{"compound": "Nd3 Sb3 Se1", "space_group": "I4₁32", "system": "neutral V(Nd) center, Nd-rich regime", "method": "ML-r²SCAN", "defect formation energy [eV]": 4.96}
{"compound": "P6/mmm YGa2(10-11) on Pm-3m PdCu3(111)", "method": "ML-r²SCAN+rVV10", "remark": "this method failed a lab check", "interfacial work of separation [J m⁻²]": 2.79}
{"compound": "IGZO glass (Zn:In:Ga = 51:27:22)", "method": "ML-r²SCAN", "remark": "a learned potential made the glass", "static dielectric constant": 13.5}
{"compound": "La4 Pt3 Zn1", "space_group": "Pmm2", "method": "ML-r²SCAN", "estimated band-gap energy [eV]": 0.00}